## Hf4Ge3As2O19 (F-43m)
ML-r2SCAN meta-GGA results
average electron effective mass: 0.5 m_0

## Nb3O12PTi (No. 4)
ML-r2SCAN meta-GGA results
average electron effective mass: 2.0 m_0

## LiCuO2 (lithium copper oxide) (No. 115)
ML-r2SCAN+U results
average electron effective mass: 0.8 m_0

## C4H7N3O3 (No. 14)
ML-r2SCAN meta-GGA results
average electron effective mass: 5 m_0

## SrSc12O19 (strontium scandium oxide) (No. 186)
ML-r2SCAN meta-GGA results
average electron effective mass: 2.8 m_0

## Cs2K2HgSb2 (cesium potassium mercury antimonide) (No. 6)
ML-r2SCAN+rVV10 results
average electron effective mass: 0.4 m_0

## CsLiS2SeSn (No. 12)
ML-r2SCAN+rVV10 results
average electron effective mass: 0.7 m_0

## Co2Rh(Se4)(OH)6·6H2O (No. 2)
ML-r2SCAN+rVV10 results
average electron effective mass: 6 m_0

## Ru3LaFe2O8 (ruthenium lanthanum iron oxide) (No. 8)
ML-r2SCAN+U results
average electron effective mass: 7 m_0

## Ba3SbF9 (Pbcm)
ML-r2SCAN meta-GGA results
average electron effective mass: 1.8 m_0

## K2FeScO4 (potassium iron scandium oxide) (No. 164)
ML-r2SCAN+U results
average electron effective mass: 9 m_0

## B4F2O6Zn (No. 14)
ML-r2SCAN meta-GGA results
average electron effective mass: 0.7 m_0

## C14H12O4 (P-1)
ML-r2SCAN+rVV10 results
average electron effective mass: 5 m_0

## Ag2InSScSe3 (No. 4)
ML-r2SCAN+rVV10 results
average electron effective mass: 0.4 m_0

## In2S4Te3Zn4 (No. 88)
ML-r2SCAN meta-GGA results
average electron effective mass: 0.19 m_0

## RbNaLiSb (R3m)
ML-r2SCAN+rVV10 results
average electron effective mass: 0.17 m_0

## Bi4Br7Cl8IKRb7 (No. 43)
ML-r2SCAN+U+rVV10 results
average electron effective mass: 0.6 m_0

## CsRhF4 (cesium rhodium fluoride) (No. 15)
ML-r2SCAN meta-GGA results
average electron effective mass: 4 m_0

## K3Sc(AsO4)2 (P-3)
ML-r2SCAN meta-GGA results
average electron effective mass: 0.6 m_0

## MgSe (P63mc)
ML-r2SCAN, without spin-orbit coupling, over all directions results
average electron effective mass: 0.22 m_0

## CoPtO3 (cobalt platinum oxide) (No. 148)
ML-r2SCAN meta-GGA results
average electron effective mass: 2.6 m_0

## PuCaCu2H6 (plutonium calcium copper hydride) (No. 15)
ML-r2SCAN meta-GGA results
average electron effective mass: 2.7 m_0

## RbCuBr6 (rubidium copper bromide) (No. 2)
ML-r2SCAN+rVV10 results
average electron effective mass: 0.8 m_0

## CaAl2Ge2O7(OH)2·H2O (Pna21)
ML-r2SCAN meta-GGA results
average electron effective mass: 0.5 m_0

## Li8ScTb4Te16Y3 (No. 8)
ML-r2SCAN+rVV10 results
average electron effective mass: 0.6 m_0

## Mn2O7Te2 (No. 2)
ML-r2SCAN+U results
average electron effective mass: 1.7 m_0

## C10O10N2S6 (P-1)
ML-r2SCAN+rVV10 results
average electron effective mass: 5 m_0

## AgPtGaO4 (silver platinum gallium oxide) (No. 74)
ML-r2SCAN meta-GGA results
average electron effective mass: 0.5 m_0

## LiAlO2 (R-3m)
ML-r2SCAN+rVV10 results
average electron effective mass: 0.5 m_0

## CdN12Na2 (No. 12)
ML-r2SCAN meta-GGA results
average electron effective mass: 1.9 m_0

## BiFrO4Si (No. 11)
ML-r2SCAN meta-GGA results
average electron effective mass: 1.1 m_0

## Na2F5 (sodium fluoride) (No. 163)
ML-r2SCAN meta-GGA results
average electron effective mass: 10 m_0